crystal; space group; functional; Drude plasma energy ħΩ_p [eV]
HfPt3Ru4; P-6m2; ML-DFT-r2SCAN; 4.71
CaFe2P2; I4/mmm; ML-DFT-r2SCAN; 1.32